These calculated values have been blurred a little, so none is exact

1. zinc-blende GaAs, Si–Zn defect pair (Si<sub>As</sub>–Zn<sub>Ga</sub>): approximate HSE06 transition level above valence band (-1/-2) 0.43 eV
2. ordered Hf<sub>0.5</sub>Zr<sub>0.5</sub>O<sub>2</sub> (Pc), Al–Ti defect pair (Al<sub>Zr</sub>–Ti<sub>Hf</sub>), long-range-ordered alloy: approximate HSE06 transition level above valence band (-2/-3) 5.27 eV